| Formula | Space group | Functional | Result |
|---|---|---|---|
| Ba4CaVCo2O11 | P4/mbm | ML-r2SCAN+U | hole effective mass along the c axis 4.5 m₀ |
| Ni(BF4)2 | Pnma | ML-r2SCAN+U | energy separation to the next valence band of the same spin 0.002 eV |